Machine-learning estimates, not calculations

molybdenum mononitride (10$\bar{1}$0) [P6$_{3}$mc] with a trinickel silicide (110) [Pm$\bar{3}$m] overlayer by ML-r²SCAN+rVV10 -> work per unit area to separate the interface into two free surfaces 3.74 J m-2
Hf$_{5}$Ge$_{3}$(0001) [P6$_{3}$/mcm] with an aluminum diboride (0001) [P6/mmm] overlayer by ML-r²SCAN+rVV10 -> work per unit area to separate the interface into two free surfaces 3.57 J m-2
ruthenium diarsenide (010) [Pnnm] with a neodymium scandate (001) [Pnma] overlayer by ML-r²SCAN+rVV10 -> work per unit area to separate the interface into two free surfaces 1.2 J m-2
sodium chloride (100) [Fm$\bar{3}$m] with a TiTc(110) [Pm$\bar{3}$m] overlayer by ML-r²SCAN+rVV10 (remark: this method failed a lab check: work of separation) -> work per unit area to separate the interface into two free surfaces 0.31 J m-2